Rough figures, taken from calculations and perturbed at random.

We consider an O–S defect pair (OC–SC) in 4H-SiC, for which the approximate DFT-HSE06 transition level above valence band (+2/+1) is about 2.9 eV.
For B migration by the interstitial mechanism in InGaAs2 (P-4m2, ordered zinc-blende, charge +1), the migration barrier (within the (0 0 1) plane) at the approximate DFT-r2SCAN level of theory is 1.28 eV.
Approximate r²SCAN+rVV10 with HSE06 band edges predicts the electron barrier from the lower sheet into the upper for 1L-WSe2/1L-In2Se3-oct (remark: unreliable, as it has next to no gap) to be 1.15 eV.
What does approximate r²SCAN (VASP, relaxed, cutoff ev: 450, datasets: semicore) give for the segregation energy from the bulk of As substituting for Si in plane 2 (site 1, 4 Si neighbors) at the a-Ti0.50Si0.50/Si interface, sample 1? about -0.46 eV.
The approximate r²SCAN+rVV10 with HSE06 band edges result for the hole barrier from the lower sheet into the upper of 1L-LaOCl/1L-GaS (remark: this method failed a lab check: barrier for holes) is 1.40 eV.
In approximate DFT-HSE06, the binding energy (positive if they attract) (Fermi level at the valence band's top) associated with a Cl–F defect pair (ClO–FO) in O1 Zn1 is -0.53 eV.
With approximate DFT-HSE06, the binding energy (positive if they attract) (Fermi level at the host's own trapped hole's level) for an In–Si defect pair (InHf–SiHf) in monoclinic HfO2 (remark: the host may rearrange around In_Hf–Si_Hf(+2); the host may rearrange around In_Hf(+1)) is 0.62 eV.
The short answer is that the approximate r²SCAN+rVV10 with HSE06 band edges conduction offset (film less substrate) for a hexagonal BN(0001)/cubic CsAu(110) stack is about 2.15 eV.
Note on a Ca–N defect pair (CaLa–NO) in rhombohedral LaAlO3: lowest energy found relative to the nearest pair (charge -2, 4.56 Å apart) with approximate DFT-r2SCAN is about 0.07 eV.
